Estimates for ideal, clean interfaces

| formula | method | remark | work of separation W$_{sep}$ [J/m2] |
|---|---|---|---|
| rhombohedral SnSb$_2$Te$_4$(0001)/triclinic HfZrO$_4$(001) [baddeleyite (001)] interface | ML-estimated r2SCAN+rVV10 | - | 0.35 |
| R-3m PtTe(0001) on P4/mmm K2PtCl4(201) | ML-estimated r2SCAN+rVV10 | this method failed a lab check: work of separation | 0.2 |
| Ni(001)/AlPO$_4$(10$\bar{1}$2) interface | ML-estimated r2SCAN+rVV10 | this method failed a lab check: a work of adhesion's change between two substrates | 1.11 |
| orthorhombic CuTe(001)/tetragonal CaO$_2$(001) interface | ML-estimated r2SCAN+rVV10 | this method failed a lab check: work of separation | 0.33 |
| Cu3Au-type VIr$_3$(111)/tetragonal Nb$_3$Si$_2$(110) interface | ML-estimated r2SCAN+rVV10 | - | 5.18 |
| D03 LaMg$_3$(110)/cubic ZrB$_{12}$(100) interface | ML-estimated r2SCAN+rVV10 | - | 2.94 |
| Al(111)/LiTaO$_3$(10$\bar{1}$0) interface | ML-estimated r2SCAN+rVV10 | this method failed a lab check: a work of adhesion's change between two substrates | 1.13 |
| Fm-3m AcH2(110) on Ibam Ba2ZnAs2(110) | ML-estimated r2SCAN+rVV10 | this method failed a lab check: work of separation | 0.91 |
| Li(110)/RuB$_2$(210) interface | ML-estimated r2SCAN+rVV10 | this method has passed no lab check, and failed one on pairs that react | 2.7 |
| P-AuBr(001)/cubic SrF$_2$(111) interface | ML-estimated r2SCAN+rVV10 | - | 0.18 |
| Pt3Sn(111) on C(111) (diamond structure) | ML-estimated r2SCAN+rVV10 | this method failed its lab check | 1.41 |
| Cmc21 MoP2(111) on P4/mmm MnPd(110) | ML-estimated r2SCAN+rVV10 | - | 2.7 |
| hexagonal V$_2$AlC(0001)/orthorhombic Mg$_2$SiO$_4$(100) interface | ML-estimated r2SCAN+rVV10 | this method failed a lab check: work of separation | 1.6 |
| cubic NiAl(110)/SiO$_2$(100) (I$\bar{4}$2d) interface | ML-estimated r2SCAN+rVV10 | this method failed a lab check: work of separation | 2.16 |
| monoclinic CuAl(11$\bar{2}$)/cubic TiRu(110) interface | ML-estimated r2SCAN+rVV10 | - | 3.87 |
| hexagonal Re(10$\bar{1}$0)/tetragonal SrGa$_4$(112) interface | ML-estimated r2SCAN+rVV10 | - | 2.91 |